Machine-learning estimates for possibly hypothetical materials (not calculations)

Calculations on triclinic Bi₂₄NiSb₇Te₄₈ [P1] with ML-r2SCAN+rVV10 yield a magnetisation μ_0M of 0.003 T.
Calculations on monoclinic NaRb₂UF₈ [P2₁] with ML-r2SCAN+U shifted to the HSE06 gap yield a threshold energy for direct absorption of 10 per micrometer of 6.48 eV.
Calculations on C26H38N6Ni [C2/m] with ML-r²SCAN yield a r²SCAN energy gap without spin-orbit interaction of 2.66 eV.
With ML-r²SCAN, we obtain for orthorhombic CaSmNi₆Pb₆ [Amm2] an Im ε_inter at ħω = 1.5 eV of 23.9.
Calculations on monoclinic In₆GaSn₅ [Pm] with ML-r²SCAN yield a bulk modulus (K) of 45 GPa.
With ML-r²SCAN, we obtain for orthorhombic TaBi₂PO₇ [Ccce] a m_dh* of 2.73 m_0.
With ML-r²SCAN, we obtain for Nb3SeHf [P21/m] a cohesive energy of 6.11 eV per atom.
Calculations on monoclinic SrTb₃Tl₃Te₇Se₃ [C2/m] (evaluated at temperature T = 300 K) with ML-r2SCAN+rVV10 yield a 90% thermal conductivity accumulation frequency of 104 cm⁻¹.
Calculations on orthorhombic ScMnAl [Imma] with ML-r²SCAN yield a v_t of 4.07 km/s.
Calculations on tetragonal Tl₅Rh₂Sn [I4/mcm] with ML-r²SCAN yield an elastic constant C33 of 85 GPa.
Calculations on orthorhombic Rb₅Ba₅V₂Sb₃O₂₀ [Pbca] with ML-r2SCAN+U yield a separation between the lowest conduction band and the next one of the same spin of 0.01 eV.
Calculations on monoclinic NaHoW₂O₈ [C2/c] (evaluated at temperature T = 300 K) with ML-r²SCAN yield an isochoric heat capacity per unit volume of 2.51 MJ/(m³ K).